README: all listed values are machine-learned estimates of what the stated method would give and should not be cited as calculations or measurements. Some random noise has been added.

Here the binding energy of the complex for neutral defects (energy released on pairing) for the (Vac_B–Sr_B) defect complex in BN (F-43m) is given by estimated DFT-HSE06 as about 3.1 eV.
Estimated DFT-r2SCAN segregation energy for a single Ag interstitial located at the Si(100)/Al₂O₃ boundary (remark: an idealized interface; a learned potential made the glass): -1.4 eV.
For reference, the estimated DFT-r2SCAN best-site segregation energy for H at an interstitial site at the interface of YSb (rock salt) on Ge(100) (remark: an idealized interface) is -1.4 eV.
For a Cd–vacancy defect pair (Cd_{In}–V_{As}) in CuAu-I ordered GaInAs2 (P-4m2, long-range-ordered alloy), the E_bind (positive if bound) for neutral pair from neutral constituents expected from estimated DFT-HSE06 is about 1.3 eV.
For W(110)/rock salt-type TaN(001) with 13.5 atoms/nm² of H between film and substrate (remark: this method has passed no lab check, and failed one on pairs that react), the estimated r2SCAN+rVV10 relaxed adhesion energy (work per area to split the interface, minimized over which surface keeps the impurity) is about 1.9 J/m2.
